Learned estimates of DFT results for known or invented materials:

When C4H12AlLi in P21/c is calculated with ML-r²SCAN+rVV10 shifted to the HSE06 gap, the direct absorption at 589 nm is 0.0 per μm.
When LiAgBr2 in #156 is calculated with ML-r²SCAN+rVV10, the electron mass (in the ab plane) is 0.34 m_e.
We ran ML-DFT (r2SCAN) on Mn2AuRuO6 in #12 and found that its universal anisotropy index is 6.5.
We ran ML-DFT (r2SCAN) on Ba6PdCu in #163 and found that its interband ε2 (1 eV) is 26.0.
We ran ML-DFT (r2SCAN) on Ra2Zn2P2O in #12 and found that its zero point energy is 30.8 meV/atom.
We ran ML-r²SCAN+rVV10 shifted to the HSE06 gap on C11H9PO4 in P21 and found that its refractive index at 589 nm is 1.82.
When GaSiAg4SbTe7 in #1 is calculated with ML-r²SCAN+rVV10 and r²SCAN, the elastic constant (C11) is 53 GPa.
When Ti2RhIr2AgAl2 in #174 is calculated with ML-DFT (r2SCAN), the density is 10.4 g/cm³.
When RhPt2B in #8 is calculated with ML-DFT (r2SCAN), the reflectance (450 nm) is 54.8 %.
When C14H12ClNO in #2 is calculated with ML-r²SCAN + spin-orbit coupling, the conduction spin splitting coefficient α is 0.0000 eV Å.
We ran ML-r²SCAN+rVV10 on CuAlO2 (10-10) (P63/mmc) on a SrHfO3 (010) (Pnma) substrate and found that its interface dipole is 1.03 eV.
When amorphous Se-As-W (19 at.% As and 18 at.% W, balance Se) is calculated with ML-r²SCAN+rVV10 (remark: a learned potential made the glass), the mean coordination is 3.4.
We ran ML-DFT (r2SCAN) on Sr2Zn2Si3 in C2/m and found that its hole Frohlich coupling is 0.52.
We ran ML-DFT (r2SCAN) on MgHfGe6 in #123 and found that its reflectance (550 nm) is 71.8 %.
We ran ML-r²SCAN+rVV10 with HSE06 band edges on the CdZnTe2 (112) (P-4m2) [zincblende (110)]/Au2O3 (010) (Fdd2) interface and found that its conduction offset (film less substrate) is -0.01 eV.
When Ca3Ga2Al3 in #194 is calculated with ML-DFT (r2SCAN), the daylight through a 10 nm film is 19.8 %.
We ran ML-DFT (r2SCAN) on SrInGa8Ge4 in #7 and found that its states at Fermi level is 0.233 per eV per atom.
We ran ML-r²SCAN+rVV10 on Pbca ZnSb(100) on Pmc21 ScAlN2(110) [wurtzite (10-10)] and found that its shortest distance across is 1.99 Å.
When Cd6Br5Cl7 in #38 is calculated with ML-r²SCAN+rVV10 shifted to the HSE06 gap, the birefringence at 589 nm is 0.048.
We ran ML-r²SCAN+rVV10 on MgHgTe2 in #61 and found that its distance to the next conduction band is 0.05 eV.
We ran ML-DFT (r2SCAN) on C16H18ClNO2 in #4 and found that its distance to the next valence band is 0.001 eV.
When ZrPdMoIr in F-43m is calculated with ML-DFT (r2SCAN), the transverse sound speed is 2.22 km/s.
We ran ML-r²SCAN+rVV10 on neutral Va(Te) in NaBiTeO in #129 and found that its change of the net moment by a vacancy is -0.005 μB.
When YSe (100) (Fm-3m) deposited on ZnSb (010) (Pbca) is calculated with ML-r²SCAN+rVV10 with HSE06 band edges (remark: this method failed a lab check), the hole barrier is 0.25 eV.
When V2Co9Al in P4/mmm is calculated with ML-DFT (r2SCAN), the permittivity at 633 nm (ε1) is -6.8.
When La6Ga4Cu3Sn2Au9 in #162 is calculated with ML-DFT (r2SCAN), the highest plasma frequency is 3.74 eV.
When SiTeS in #9 (at 300 K) is calculated with ML-r²SCAN+rVV10, the frequency below which heat is carried (90%) is 142 cm-1.
When Ta3SBr4Cl3 in P3m1 is calculated with ML-r²SCAN+rVV10, the isochoric specific heat at 298 K is 0.255 J/(g K).
We ran ML-DFT (r2SCAN) on SrPdWO6 in #149 and found that its largest clamped film e31f is 0.48 C/m².
When Hf2Ru3Sn in #123 is calculated with ML-DFT (r2SCAN), the highest plasma frequency is 2.40 eV.
When Ca4Ta4Ni7Pd49 in #43 is calculated with ML-DFT (r2SCAN), the absorption of a small sphere in water (700 to 1350 nm) is 4.06 μm²/μm³.
We ran ML-r²SCAN+rVV10 and r²SCAN on As2S3 in C2/m and found that its strongest infrared line's intensity is 1354 km/mol.